Estimates, from a fitted model

Columns: ML-estimated band gap energy [eV]; ML-estimated melting point [K]; ML-estimated compression modulus [GPa]; ML-estimated characteristic Debye temperature [K]
In2MnS4N7C7 is 3.51 590 15 200
Li2.7Gd0.3Sb is 0.90 1300 33 310
Yb2Mg2SiO7 is 4.28 2200 160 530
La4N2Se2O is 2.13 1900 74 250
BaGa1.96Al0.04As2 is 0.96 1300 44 250
Sr2SiSe4 is 2.94 1400 35 210
CrAgP1.97Ge0.03S6 is 1.31 1100 29 240
P0.1As0.9 is 0.59 790 38 250
monoclinic Ge0.85S0.15P (C2/m, #12) is 1.43 1000 43 340
Cs0.72Rb0.28GaS2 is 3.72 1200 24 190
BaNa6Y6Mo2O19 is 3.36 1500 80 410
Na2Cd3(SeO3)4 is 4.75 950 43 280
triclinic Sr3K2Ge4O12 (P-1, #2) is 4.89 1500 63 370
Cs9Bi13S24 is 1.31 1100 26 160
RbYCdSe3 is 2.53 1400 28 180
Cs6Tb2TlI13 is 3.32 900 11 99
Na2Mg3Se4O12 is 5.45 1000 50 400
NaAuBr4 is 1.97 470 14 110
CdSbSe2Cl is 1.91 860 34 180
Cs2SnBr4Cl2 is 3.35 780 10 120
LiNdSnO4 is 4.61 1800 120 450
MoSe1.75Te0.25 is 1.44 1500 49 250
CsSmSrTe3 is 2.25 1500 23 150
Rb3As5.6Pd1.4 is 1.11 900 19 160
Cs2ZnGe3O8 is 5.00 1300 48 290
tetragonal Li2SiPbS3.6Se0.4 (I-42m, #121) is 2.48 1200 44 260
BiHSO is 1.76 820 46 210
K2PdI6 is 1.11 630 14 110
WO1.1Se0.9 is 1.36 1700 80 270
Ge0.84Sn0.16O2 is 4.33 1400 210 640
La2TlBiS5 is 1.43 1400 48 220
BGdSTeO is 2.25 1200 34 190